These calculated values have been blurred a little, so none is exact

bulk hexagonal BN, nearest-neighbour configuration of substitutional O on the N site and one B atom in place of a host N atom by approximate HSE06 → charge-conserving binding energy for B_N(-2) + O_N(+1) → B_N–O_N(-1) 2.29 eV
α-quartz SiO2, nitrogen atom occupying an oxygen site next to a phosphorus atom occupying a silicon site by approximate HSE06 → binding energy associated with N_O(-1) + P_Si(+1) → N_O–P_Si(0) 2.36 eV